B₀.₄₉Ti₀.₂₉Y₀.₂₂Ox glass by ML-r²SCAN+rVV10 (remark: a learned potential made the glass) -> energy of formation from the elements -3.09 eV/atom
barium hexafluorostannate(331) slab in Fm-3m, no. 225 by ML-r²SCAN -> ionization energy 8.91 eV
Be16 Cu3 In3 Pt2 in Cm, no. 8 by ML-r²SCAN -> ħω_p (r²SCAN) 3.71 eV
monolayer Bi2Se3 on NbC(100) by ML-r²SCAN+rVV10 -> unrelaxed work of adhesion 0.66 J/m2
amorphous Fe57Ti33Nb10 by ML-r²SCAN (remark: a learned potential made the glass) -> volumetric mass density 6.70 g/cm³
cubic ScRh₃ (100) deposited on InSe (0001) [P6₃/mmc] by ML-r²SCAN+rVV10 with HSE06 band edges (remark: this method failed a lab check) -> Schottky barrier height for electrons 0.51 eV
In₀.₅₆₂₅Al₀.₄₃₇₅As₀.₆₂₅P₀.₃₇₅/Al₀.₃₇₅Ga₀.₆₂₅As₀.₆₂₅P₀.₃₇₅ grown on In₀.₁₂₅Ga₀.₈₇₅As(001) by ML-HSE06 with spin–orbit coupling (remark: this method failed a lab check) -> CBO (Al₀.₃₇₅Ga₀.₆₂₅As₀.₆₂₅P₀.₃₇₅ − In₀.₅₆₂₅Al₀.₄₃₇₅As₀.₆₂₅P₀.₃₇₅) 0.04 eV
In3Al2N5 in C2, N vacancy by ML-HSE (remark: further charges may be stable) -> (1+/0) CTL above the VBM 2.05 eV